Estimates for ideal, clean interfaces

At the estimated r2SCAN+rVV10 level, orthorhombic IrGe(001)/orthorhombic BaPd(111) shows an interface separation energy of 2 J/m².

According to estimated r2SCAN+rVV10, rhombohedral NiBr2(0001)/triclinic Te3SeO8(001) has an interface separation energy of 0.2 J/m².

According to estimated r2SCAN+rVV10, hexagonal TaSi2(0001)/rhombohedral Ga2O3(01-12) (remark: this method failed a lab check: work of separation) has an interface separation energy of 2 J/m².

At the estimated r2SCAN+rVV10 level, cubic Ni3Ge(111)/tetragonal Sr4P2O(110) (remark: this method failed a lab check: work of separation) shows an interface separation energy of 0.9 J/m².

According to estimated r2SCAN+rVV10, orthorhombic Ag3Sn(100)/TiSi2(111) [Fddd] has an interface separation energy of 1.4 J/m².

According to estimated r2SCAN+rVV10, fluorite-type PtIn2(110)/tetragonal Hf2Si(001) has an interface separation energy of 3.1 J/m².

According to estimated r2SCAN+rVV10, Co(0001) on MoO2(010) (tugarinovite structure) (remark: this method has passed no lab check, and failed one on pairs that react) has a work of interfacial separation per unit area of 2 J/m².

At the estimated r2SCAN+rVV10 level, tetragonal TmOI(001)/cubic CdSe(100) shows an interface separation energy of 0.2 J/m².